| Compound | Symmetry | Theory | Remark | Predicted energy gap [eV] |
|---|---|---|---|---|
| Sr2PtTiO6 | Fm-3m | ML-r2SCAN+rVV10 | - | 1.42 |
| SrFe8In4V2O24 | C2 | ML-r2SCAN+U | - | 2.14 |
| tetragonal MnPt5Zn2 | #139 | ML-r2SCAN meta-GGA | - | 0.00 |
| orthorhombic Nb2Ni2Si3 | #63 | ML-r2SCAN meta-GGA | - | 0.00 |
| hexagonal Ho6Al10Ga3Si8 | #187 | ML-r2SCAN meta-GGA | 4f levels left out | 0.00 |
| Sb5IrSe8 | P3m1 | ML-r2SCAN meta-GGA | - | 0.42 |
| hexagonal Cr47C48P | #189 | ML-DFT (PBEsol) | - | 0.00 |
| trigonal Fr2RbPuPBr11 | #164 | ML-r2SCAN+rVV10 | - | 0.73 |
| orthorhombic Ag5In7 | #25 | ML-r2SCAN meta-GGA | - | 0.00 |
| orthorhombic TlZnNpTe3 | #63 | ML-r2SCAN+rVV10 | - | 0.87 |
| orthorhombic FeNaZnP2 | #62 | ML-r2SCAN+rVV10 | - | 0.00 |
| trigonal K4Li3Hf2AgSe8 | #163 | ML-r2SCAN meta-GGA | - | 1.43 |